Estimates, from a fitted model

compound | ML-estimated melting point [K]
Rb9SbS6, 967
Mo2Ga, 1893
ZnInGaSe4, 1316
CsCoBr3, 807
Cs2Se4Pt3, 1157
YCo3Te2, 1457
RbLa2V2ReO12, 1462
ICl5, 323
GeO, 1023
YbIn2 (Fd-3m), 1266
BeN3, 613
cubic GeCd2 (Fm-3m), 719
NbGa3OF12, 885
CrB3, 2292
HgGe, 458
orthorhombic Sn2ScS2I3 (Cmcm), 891
Co5Sn3, 1333
NdVH5CO7, 919
CuHgO2, 1126
Zr2Al17, 1256
Co0.48Zn0.52O, 1855
AuCaI3, 765
AlV, 1846
ZrPt2, 2203
SrNi2, 1239
Cu2Cr3Sb3S12Ag2, 1027
Cu4Ta7, 1859
YbFe, 1126
SnNiCu2S4, 1038
TiO0.45C0.45, 2857
CaSn2, 1069
Mn3Y2Cl12, 869